RbCd2SnBr4F3 [P1] was studied in ML-r2SCAN+rVV10, where its distance to the next conduction band equals 0.92 eV.